Learned estimates of DFT results for known or invented materials (not first-principles results):

1. barium aluminum borate difluoride (P-62c): ML-r2SCAN me* 0.5 mₑ
2. Ca2B4C (112) (Immm): ML-RPBE E_ads(H) from RPBE -0.9 eV
3. Ca3Ti2O7 (I4/mmm), (001) surface, from the bulk band edges: ML-HSE06 ionisation energy 5.4 eV
4. amorphous Te44Si30Ta14Al12 oxide: ML-r2SCAN with HSE06's shift (remark: a learned potential made the glass; this method failed a lab check) predicted band gap energy by the Tauc method 4.0 eV
5. Ca3VN3 (Cmcm), 300 K: ML-r2SCAN lattice thermal conductivity without isotope scattering 8 W/(m·K)
6. Sr5YAu6 (Immm): ML-r2SCAN E_f -0.8 eV atom⁻¹
7. BaBe2As2 (I4/mmm): ML-r2SCAN and r2SCAN+rVV10 ε(0) 19
8. IrO2 (100)–In (101) interface: ML-r2SCAN+rVV10 (remark: this method failed a lab check) separation work 2.5 J m-2
9. TeO2 (100)/InGaP2 (100) [zincblende (110)] interface: ML-r2SCAN+rVV10 with HSE06 band edges VBO (TeO2 − InGaP2) -1.8 eV
10. Sc10TaV6IrC14 (P3m1): ML-r2SCAN shear modulus 114 GPa
11. La2TiWO7Cl2 (P-1): ML-HSE06 electronic contribution to the dielectric constant 4.2
12. Ta7TiMn4Fe5 (Pn-3): ML-r2SCAN plasma frequency 2.4 eV
13. amorphous 45.2HfO2–19Al2O3–35.7TiO2 (mol%): ML-r2SCAN (remark: a learned potential made the glass) zero-frequency dielectric constant 18
14. Fe3NiSi (001) (C2/m): ML-r2SCAN work function φ 4.4 eV
15. Sc3MnAl3P2 (P-62m), neutral phosphorus vacancy (V_{P}), P-rich growth conditions: ML-r2SCAN ΔEf 3.6 eV
16. BaCa7In6Ti2O20 (P1): ML-HSE06 predicted band gap 1.9 eV